Estimates for ideal, clean interfaces

{"formula": "film of cubic LaMg(110) on wurtzite-derived Zn2PN3(100)", "xc": "ML-predicted r²SCAN+rVV10", "remark": "this method failed a lab check: work of separation", "work per unit area to separate the interface into two free surfaces [J/m²]": 1.96}
{"formula": "film of hexagonal Ru(10-10) on cubic ThN(100)", "xc": "ML-predicted r²SCAN+rVV10", "work per unit area to separate the interface into two free surfaces [J/m²]": 3.31}
{"formula": "film of cubic ErSb(100) on orthorhombic YCuS2(100)", "xc": "ML-predicted r²SCAN+rVV10", "remark": "this method failed a lab check: work of separation", "work per unit area to separate the interface into two free surfaces [J/m²]": 0.62}
{"formula": "Pm-3m AuZn(111) on R-3m Al4C3(0001)", "xc": "ML-predicted r²SCAN+rVV10", "remark": "this method failed a lab check: work of separation", "work per unit area to separate the interface into two free surfaces [J/m²]": 1.3}